Estimates, from a fitted model

# ML-estimated volume per atom [Å³]; ML-estimated energy of formation [eV/atom]
Mo0.18U2.82P4C20N4O22 | 17.74 -1.14
ThCo10Mo2 | 12.95 -0.07
Hg2Th6AgCl17 | 27.8 -2.09
NpSb3 | 26.3 -0.52
Ce0.15Th0.85 | 33.4 -0.04
NpCo12 | 12.33 -0.04
RbPuCl4O4 | 23.7 -1.82
K3NpH6O8 | 12.63 -1.73